Properties predicted by machine learning

With ML-r2SCAN meta-GGA, we obtain for amorphous Y43Hf39Ta18 oxide (remark: a learned potential made the glass) an εs of 19.6. Calculations on orthorhombic GaCdPS (space group Pca21, #29) with ML-r2SCAN meta-GGA yield a hole effective mass of 0.66 m0. Calculations on orthorhombic Ni5Mg8Ca2Ge8 (space group Cmcm, #63) with ML-r2SCAN+rVV10 yield a B0 of 81 GPa. With ML-HSE06 hybrid DFT, we obtain for Ba3CaMn2O8 (space group C2/m) an optical dielectric constant of 4.32.